GaN(000-1) covered by YIn by ML-r²SCAN with HSE06 band edges (remark: this method failed a lab check) => n-type barrier height 0.47 eV
GaAs(110) covered by Ta3B4 by ML-r²SCAN with HSE06 band edges (remark: this method failed a lab check) => n-type barrier height 0.48 eV
F-terminated diamond(110) covered by Mo2C by ML-r²SCAN with HSE06 band edges (remark: this method failed a lab check) => n-type barrier height 1.16 eV
β-Ga2O3(001) covered by Y3Si5 by ML-r²SCAN with HSE06 band edges (remark: this method failed a lab check) => n-type barrier height -0.10 eV
AlN(000-1) covered by PtSn by ML-r²SCAN with HSE06 band edges (remark: this method failed a lab check) => n-type barrier height 3.25 eV
GaN(0001) covered by TiCu by ML-r²SCAN with HSE06 band edges (remark: this method failed a lab check) => n-type barrier height 0.70 eV
β-Ga2O3(-201) covered by Yb by ML-r²SCAN with HSE06 band edges (remark: this method failed a lab check) => n-type barrier height -0.28 eV
ZnO(0001) covered by TaSi2 by ML-r²SCAN with HSE06 band edges (remark: this method failed a lab check) => n-type barrier height -0.73 eV
GaN(0001) covered by La4Rh3 by ML-r²SCAN with HSE06 band edges (remark: this method failed a lab check) => n-type barrier height 0.59 eV
YGa2 on GaAs(110) by ML-r²SCAN with HSE06 band edges (remark: this method failed a lab check) => n-type barrier height 0.50 eV
H-terminated diamond(001) covered by Ti5Sn3 by ML-r²SCAN with HSE06 band edges (remark: this method failed a lab check) => n-type barrier height 4.91 eV
3C-SiC(001) covered by Sc5Si3 by ML-r²SCAN with HSE06 band edges (remark: this method failed a lab check) => n-type barrier height 0.25 eV
BAs(001) covered by TiCr2 by ML-r²SCAN with HSE06 band edges (remark: this method failed a lab check) => n-type barrier height 1.02 eV
GaN(10-10) covered by TaN by ML-r²SCAN with HSE06 band edges (remark: this method failed a lab check) => n-type barrier height 0.55 eV
Si(001) covered by YGa2, with Ge segregation by ML-r²SCAN with HSE06 band edges (remark: this method failed a lab check) => n-type barrier height 0.21 eV
GaP(001) covered by RhGa by ML-r²SCAN with HSE06 band edges (remark: this method failed a lab check) => n-type barrier height 1.27 eV